Predictions of a model fitted to DFT for possibly hypothetical materials (not calculations).

Within ML-r2SCAN meta-GGA, HfV2Ga (Cmcm, No. 63) is found to have a solar absorptance of an opaque sample of 43.4 %.
Within ML-r2SCAN meta-GGA, Y2ScHf3N6 (P-6m2, No. 187) is found to have a solar absorptance of an opaque sample of 45.3 %.